# A fitted model's guesses for real and hypothetical materials (not calculations)

We ran ML-DFT-r2SCAN on Sc8PtTi2 in Immm and found that its plasma frequency is 1.71 eV.
When YPt3Ga2 in P63/mmc is calculated with ML-DFT-r2SCAN, the plasma frequency is 4.97 eV.
When MgHf15Si16 in Cm is calculated with ML-DFT-r2SCAN, the plasma frequency is 2.56 eV.
We ran ML-DFT-r2SCAN on ZnNi3Si6 in R-3m and found that its plasma frequency is 5.30 eV.